Estimates, from a fitted model

Columns: ML-estimated mean atomic volume [Å³/atom]; ML-estimated formation enthalpy [eV/atom]; ML-estimated bulk modulus B [GPa]; ML-estimated total thermal conductivity [W/mK]
TeNb2O8 [Pnma], 13.19 -2.19 100 3.9
SbICl12, 29.5 -0.51 9 0.77
NaLi2Mo2V0.2P2.8O14, 12.03 -2.38 57 2.7
FeBr3O9, 14.77 -0.25 33 2.5
Sm2LiO3H, 11.84 -2.87 100 2.4
NiPb2Eu, 24.4 -0.43 55 12
Sr3C2N2, 19.79 -0.67 51 2.9
Na2As2Ir, 21.3 -0.44 41 4.6
K3NdGe2O7, 16.73 -2.42 62 1.6
SnVH4IC5O3, 15.08 -0.59 16 2.1
SiBr2O6F2, 14.68 -0.98 22 2.0
Y3GeN, 20.5 -1.25 100 13
TaHSeF10 [P21/c], 14.52 -2.37 12 0.9
RbH3CN4O [Pmma], 11.74 -0.30 17 1.2
Rb3C2F14 [C2/m], 16.10 -2.18 13 1.0
InLi2KCl6, 24.2 -1.85 19 1.0
Nd5BrO7, 17.18 -3.64 110 2.2
ZrSe [P-6m2], 19.61 -1.49 130 10
ZnGd2Se4O12 [P2_1/c], 14.68 -1.87 52 1.5
Yb2Si10Ir3, 15.90 -0.62 150 11
CuLi2P4O12 [C2/c], 11.63 -2.36 44 3.5
CeBWO6, 12.38 -2.89 120 3.3
CoVK2F7, 14.17 -2.98 58 2.1
Zn2Ba3Sb4, 33.1 -0.85 38 1.0
SrGa5Cu, 19.31 -0.33 66 39
Al4Ce, 20.6 -0.39 78 22
H12PdHf6O3Cl2, 10.42 -1.20 90 7.9
Rb4CaNi3F12, 14.67 -2.88 65 2.4
TlK2SCl5, 28.8 -1.27 15 0.53
Cs3Zr2As5S18, 27.3 -0.75 18 0.8
BaSi3SO10, 13.50 -2.80 61 2.0
Ca6Mg11F34 [P-1], 12.26 -4.00 80 5.5